Rough figures, taken from calculations and perturbed at random.

With the approximate DFT-HSE06 functional, the binding energy (positive if they attract) (Sn_In(+1) + v_In(0) → Sn_In–v_In(+1)) for the complex formed by tin at the indium position and an indium-site vacancy in zincblende InP (No. 216) (remark: Sn_In–v_In(+1) can rearrange into a lower defect; Sn_In–v_In can rearrange into a lower defect; v_In(0) can rearrange into a lower defect; the host may rearrange around v_In(0); v_In can rearrange into a lower defect) works out to 0.3 eV.
We report the approximate DFT-HSE06 binding energy (positive if they attract) (Fermi level at the valence band's top) for the complex formed by magnesium at the zinc position and interstitial hydrogen in indium gallium zinc oxide InGaZnO4 (No. 10, compositionally ordered alloy) as 0.02 eV.
If you need the binding energy (positive if they attract) (C_Si(0) + Cu_i(+2) → C_Si–Cu_i(+2)) for C on Si's site next to interstitial Cu in α-quartz SiO2 (P3221) (remark: C_Si–Cu_i can rearrange into a lower defect), approximate DFT-r2SCAN gives 0.9 eV.
For the complex formed by hafnium at the silicon position and a native oxygen interstitial in quartz (SiO2) (No. 154), the binding energy (positive if they attract) (Hf_Si(0) + O_i(+1) + h⁺ → Hf_Si–O_i(+2)) at the approximate DFT-HSE06 level of theory is about 1.45 eV.
Within approximate DFT-r2SCAN, the binding energy (positive if they attract) (As_C(+1) + S_C(+2) → As_C–S_C(+3)) for the complex formed by arsenic on a lattice site and sulfur on a lattice site in diamond (C) (remark: As_C–S_C(+3) may not be converged) comes to -3.7 eV.
